Machine-learning estimates, not calculations

formula; functional; remark; interfacial work of separation [J m-2]
tetragonal MoO2(001)/wolframite InNbO4(110); ML-predicted r2SCAN+rVV10; this method failed a lab check: work of separation; 1.7
fcc Al(100)/tetragonal Cr5B3(001); ML-predicted r2SCAN+rVV10; -; 5.1
cubic Rb2S(111)/4H-CdBr2(0001) [4H polytype]; ML-predicted r2SCAN+rVV10; -; 0.2
hexagonal YCu5(10-10)/orthorhombic SrCO3(100); ML-predicted r2SCAN+rVV10; this method failed a lab check: work of separation; 1
orthorhombic ScSi(001)/orthorhombic CaH2(100); ML-predicted r2SCAN+rVV10; this method failed a lab check: work of separation; 1.2
tetragonal TaMoN(001)/orthorhombic Ag2GeS3(010); ML-predicted r2SCAN+rVV10; this method failed a lab check: work of separation; 1.6
orthorhombic Nb2B3(111)/α-MoB(001); ML-predicted r2SCAN+rVV10; -; 3.9
cubic BaNbO3(100)/spinel ZnRh2O4(100); ML-predicted r2SCAN+rVV10; this method failed a lab check: work of separation; 3.8